Surrogate-model predictions

crystal & space group & case & method & binding energy (positive if they attract) (Re_Al(0) + Cr_i(+1) → Re_Al–Cr_i(+1)) [eV] \\
\hline
α-alumina & R-3c & Re atom occupying an Al lattice site neighboring an interstitial Cr atom & estimated hybrid DFT (HSE06) & 1.23 \\